Surrogate-model predictions

- wurtzite GaN, nearest-neighbor pair of a vacant Ga site and Cl replacing a N atom: ML-estimated HSE06 binding energy (positive if they attract) (Cl_N(+2) + v_Ga(-1) → Cl_N–v_Ga(+1)) 3.22 eV
- beta-Si3N4 [P63/m], Ca_Si-Fe_i complex: ML-predicted HSE06 binding energy (positive if they attract) (between neutral defects) 4.24 eV
- HfZrO4 [Pc], nearest-neighbor pair of a phosphorus atom occupying a zirconium site and lanthanum on the zirconium site, an ordered alloy: ML-estimated HSE06 (remark: shallow levels aren't counted) +2/+1 thermodynamic level below the CBM 5.2 eV
- cubic InP [F-43m], Ga substituting for In paired with an empty In lattice site at nearest-neighbour distance: ML-estimated HSE06 (remark: shallow levels aren't counted) ε(0/-1) − E_V 0.6 eV
- ZnTe [F-43m], gallium migration by the interstitial mechanism, zinc-blende, charge -1: ML-predicted r2SCAN kinetic barrier to long-range diffusion 0.96 eV
- InGaZnO4 [P2/m], P at an In site beside Lu in place of one Ga atom, an ordered alloy: estimated HSE06 (remark: shallow levels aren't counted) ε(+2/0) referenced to the valence band edge 2.76 eV
- zinc-blende AlAs, extra Be atom between lattice sites adjacent to S on the As sublattice: ML-estimated HSE06 energy lowering upon pairing, S_As(+1) + Be_i(+2) → S_As–Be_i(+3) -1.07 eV
- tetragonal ZrO2, 0 state of Pt in interstitial configuration: estimated r2SCAN migration barrier 1.52 eV
- rutile TiO2, N at an O site beside Ge replacing a Ti atom: surrogate HSE06 binding energy (positive if they attract) (Ge_Ti(0) + N_O(+4) → Ge_Ti–N_O(+4)) 0.29 eV
- BeO [P63mc], diffusing Ge interstitials, q = +2, wurtzite: ML-predicted HSE06 long-range migration barrier 1.31 eV
- c-Si, Pd_Si-Te_Si pair: ML-HSE06 neutral binding energy 1.65 eV
- beta-Ga2O3 [C2/m], Cl_i defect paired with the C-on-O substitution at nearest-neighbour distance: ML-HSE06 (remark: shallow levels aren't counted) E(0/-1) − E_VBM 3.44 eV